Rough figures, taken from calculations and perturbed at random.

The approximate r2SCAN+rVV10 data give the ideal work of separation for a P6₃/mmc VP (101̄0)/Pm3̄m ScPt₃ (100) junction as about 3.5 J m-2.
[approximate r2SCAN+rVV10] The ideal work of separation for a Fm3̄m Cu (111)/Fm3̄m TiN (100) junction is about 1.77 J m-2.
The value we adopt for the approximate r2SCAN+rVV10 ideal work of separation of R3m MoS2(0001) on P63/mmc InSe(0001) is 0.34 J m-2.
Entry for a R3̄m KHoS₂ (101̄1)/Fd3̄m Si (100) junction: approximate r2SCAN+rVV10 ideal work of separation = 1.10 J m-2.
